Surrogate-model predictions

When interstitial sulfur diffusion in YOF (R-3m) (rhombohedral, charge -2) is calculated with surrogate HSE06, the rate-limiting migration barrier is 1.59 eV.